Machine-learning estimates, not calculations

Mo2N(101)/KLuS2(10-14) was studied in ML-r²SCAN+rVV10 (remark: this method failed a lab check: work of separation), where its work of separation equals 1.24 J/m².